crystal & symmetry & case & theory & result \\
\hline
Be(0001)/BaO-ended BaZrO$_{3}$(001) stack & - & - & ML-r2SCAN+rVV10 with HSE06 band edges & electron Schottky barrier 2.28 eV \\
Ga$_{2}$SiTe & I$\bar{4}$2d & neutral Te vacancy defect, Te-rich regime & ML-r2SCAN+rVV10 & E$_{form}$ 3.45 eV \\